Surrogate-model predictions (not simulated directly).

compound	method	remark	electron tunneling barrier [eV]
a-La0.8Hf0.2O1.6–monolayer molybdenum disulfide interface	ML-r2SCAN with hybrid band edges	a learned potential made the glass; this method failed a lab check	3.7
a-GaTaO4–Ge7Sn interface	ML-r2SCAN with hybrid band edges	a learned potential made the glass; this method failed a lab check	2.2
a-Mg0.7Sn0.3O1.3–gallium nitride interface	ML-r2SCAN with hybrid band edges	a learned potential made the glass; this method failed a lab check	-0.2
a-Ba0.5Zn0.5O0.73N0.18–gallium nitride interface	ML-r2SCAN with hybrid band edges	a learned potential made the glass; this method failed a lab check	0.2
amorphous Mg0.6La0.4O1.2 on GaN	ML-r2SCAN with hybrid band edges	a learned potential made the glass; this method failed a lab check	1.4
a-Ge0.8Si0.2O1.22N0.52–4H-SiC interface	ML-r2SCAN with hybrid band edges	a learned potential made the glass; this method failed a lab check	0.2
a-Zr0.8Al0.2O1.9–germanium interface	ML-r2SCAN with hybrid band edges	a learned potential made the glass; this method failed a lab check	2.3
a-Ga0.6Ge0.4O1.46N0.16–silicon interface	ML-r2SCAN with hybrid band edges	a learned potential made the glass; this method failed a lab check	-0.3
a-In0.8Mg0.2O1.4–gallium nitride interface	ML-r2SCAN with hybrid band edges	a learned potential made the glass; this method failed a lab check	-1.4
a-Al0.9Y0.1O1.5–indium arsenide interface	ML-r2SCAN with hybrid band edges	a learned potential made the glass; this method failed a lab check	3.6
amorphous Al0.7B0.3O1.29N0.14 on GaN	ML-r2SCAN with hybrid band edges	a learned potential made the glass; this method failed a lab check	3.1
a-ZnZrO3–Ga2AsSb interface	ML-r2SCAN with hybrid band edges	a learned potential made the glass; this method failed a lab check	1.7
a-GaTbO3–gallium arsenide interface	ML-r2SCAN with hybrid band edges	a learned potential made the glass; this method failed a lab check; 4f levels left out	1.1
a-Al0.5Sc0.5O0.91N0.39–gallium nitride interface	ML-r2SCAN with hybrid band edges	a learned potential made the glass; this method failed a lab check	1.6
a-Al0.5La0.5O1.29N0.14–4H-SiC interface	ML-r2SCAN with hybrid band edges	a learned potential made the glass; this method failed a lab check	0.7
a-Al0.8Ca0.2O1.4–InAlAs2 interface	ML-r2SCAN with hybrid band edges	a learned potential made the glass; this method failed a lab check	1.9
a-Sc0.6Zr0.4O1.7–Ge7Sn interface	ML-r2SCAN with hybrid band edges	a learned potential made the glass; this method failed a lab check	2.9
a-Ca0.9Ga0.1O1.05–4H-SiC interface	ML-r2SCAN with hybrid band edges	a learned potential made the glass; this method failed a lab check	-0.6
a-Al2Hf2O7–indium phosphide interface	ML-r2SCAN with hybrid band edges	a learned potential made the glass; this method failed a lab check	2.9
a-Si0.8Al0.2O1.63N0.18–germanium interface	ML-r2SCAN with hybrid band edges	a learned potential made the glass; this method failed a lab check	4.1
a-Tb0.6Ge0.4O1.7–4H-SiC interface	ML-r2SCAN with hybrid band edges	a learned potential made the glass; this method failed a lab check; 4f levels left out	0.3
a-Zr0.9Sc0.1O1.95–monolayer tungsten diselenide interface	ML-r2SCAN with hybrid band edges	a learned potential made the glass; this method failed a lab check	1.1
a-Y0.9Si0.1O1.13N0.28–gallium nitride interface	ML-r2SCAN with hybrid band edges	a learned potential made the glass; this method failed a lab check	1.3
amorphous Sm0.6Ge0.4O1.2N0.13 on InAs	ML-r2SCAN with hybrid band edges	a learned potential made the glass; this method failed a lab check; 4f levels left out	2.7
amorphous Ga0.8Zr0.2O0.97N0.42 on monolayer WSe2	ML-r2SCAN with hybrid band edges	a learned potential made the glass; this method failed a lab check	0.0
a-Ge0.7Ba0.3O1.54S0.17–gallium nitride interface	ML-r2SCAN with hybrid band edges	a learned potential made the glass; this method failed a lab check	1.2
a-La0.9Sc0.1O1.5–germanium interface	ML-r2SCAN with hybrid band edges	a learned potential made the glass; this method failed a lab check	2.8
a-Sc0.9B0.1N–gallium nitride interface	ML-r2SCAN with hybrid band edges	a learned potential made the glass; this method failed a lab check	0.4
a-Sc0.7Si0.3O1.65–gallium antimonide interface	ML-r2SCAN with hybrid band edges	a learned potential made the glass; this method failed a lab check	2.7
a-Be0.6Zr0.4O1.4–indium arsenide interface	ML-r2SCAN with hybrid band edges	a learned potential made the glass; this method failed a lab check	3.5
a-Lu0.6Zr0.4O1.7–gallium nitride interface	ML-r2SCAN with hybrid band edges	a learned potential made the glass; this method failed a lab check	1.5
a-Ta0.7La0.3O1.34N0.57–4H-SiC interface	ML-r2SCAN with hybrid band edges	a learned potential made the glass; this method failed a lab check	-0.2